Calculated results with some random noise added

Task: estimate the approximate HSE06 result for the Ca_Zr-Nb_Zr complex in baddeleyite (ZrO2).
Answer: binding energy at E_F = the conduction band's bottom 0.02 eV

Q: What does approximate HSE06 give for Al on Si's site next to F on O's site in zircon (ZrSiO4)?
A: The ε(0/-1) referenced to the valence band edge is 5.62 eV.